Calculated results with some random noise added

When La(Ca) in cubic CaF₂ is calculated with approximate HSE (remark: the host may rearrange around La_Ca(-1)), the E(0/-) - E_VBM is 8.95 eV.
We ran approximate HSE on La on Hf's site next to Sc on Hf's site in HfO2 in Pca21 (remark: the host may rearrange around La_Hf–Sc_Hf(+1); the host may rearrange around La_Hf–Sc_Hf(0)) and found that its E(+/0) - E_VBM is 0.41 eV.
We ran approximate HSE on a Cd(Ga)-Mn(Ga) pair in wurtzite GaN and found that its E(0/-) - E_VBM is 1.38 eV.
When a Ge(Al)-Oᵢ pair in corundum (Al₂O₃) is calculated with approximate HSE, the E(-/3-) - E_VBM is 6.04 eV.
When an As(Ga)-As(Ga) pair in zinc-blende AsGa is calculated with approximate HSE (remark: the host may rearrange around As_Ga–As_Ga(0); at or just beyond a band edge in HSE06), the E(0/2-) - E_VBM is 1.26 eV.
When a v(Ga)-v(P) pair in zinc-blende GaP is calculated with approximate HSE, the E(0/2-) - E_VBM is 1.27 eV.
When a Si(Ge)-Y(Ge) pair in hexagonal GeO₂ is calculated with approximate HSE (remark: Si_Ge–Y_Ge can rearrange into a lower defect), the E(0/-) - E_VBM is 2.43 eV.
We ran approximate HSE on Mg on B's site next to interstitial H in BN in F-43m and found that its E(+/0) - E_VBM is -0.25 eV.
When La on Hf's site next to Y on Hf's site in HfZrO4 in Pc (an ordered alloy) is calculated with approximate HSE, the E(0/2-) - E_VBM is 1.11 eV.
When a C(N)-C(Si) pair in beta-N₄Si₃ is calculated with approximate HSE, the E(-/3-) - E_VBM is 4.78 eV.
When a v(La)-Hᵢ pair in hexagonal La₂O₃ in #164 is calculated with approximate HSE (remark: the host may rearrange around v_La–H_i(0)), the E(0/2-) - E_VBM is 1.46 eV.
We ran approximate HSE on C on O's site in monoclinic ZrO2 in P21/c (remark: C_O(+6) may not be converged; the host may rearrange around C_O(+4)) and found that its E(6+/4+) - E_VBM is 2.19 eV.
When v(Ge) in zinc-blende Si₀.₅Ge₀.₅ (compositionally ordered alloy) is calculated with approximate HSE (remark: v_Ge(+1) can rearrange into a lower defect; v_Ge(0) can rearrange into a lower defect; at or just beyond a band edge in HSE06), the E(+/0) - E_VBM is 0.08 eV.
We ran approximate HSE on a B(Al)-B(Al) pair in 2H-AlN (remark: some electrons of B_Al–B_Al(-2) may be the host's own) and found that its E(0/2-) - E_VBM is 4.95 eV.
When a Zn(Si)-Oᵢ pair in c-Si is calculated with approximate HSE, the E(-/2-) - E_VBM is 0.73 eV.
We ran approximate HSE on an Oᵢ-Oᵢ pair in α-quartz O₂Si (remark: O_i–O_i(-3) is lower with its parts further apart; O_i–O_i(-3) may not be converged) and found that its E(2-/3-) - E_VBM is 6.77 eV.
When an As(Si)-Hᵢ pair in 4H-CSi in #186 is calculated with approximate HSE, the E(2+/0) - E_VBM is 1.27 eV.
When a Li(Ga)-Sn(Ga) pair in β-Ga₂O₃ in #12 is calculated with approximate HSE, the E(2+/+) - E_VBM is 0.71 eV.
When a Si(Sc)-v(O) pair in cubic O₃Sc₂ in #206 is calculated with approximate HSE, the E(-/3-) - E_VBM is 5.54 eV.
When an O(S)-Re(W) pair in tungstenite (S₂W) in #194 is calculated with approximate HSE, the E(+/0) - E_VBM is 0.8 eV.
When a C(P)-C(P) pair in zinc-blende InP is calculated with approximate HSE, the E(2+/2-) - E_VBM is 0.57 eV.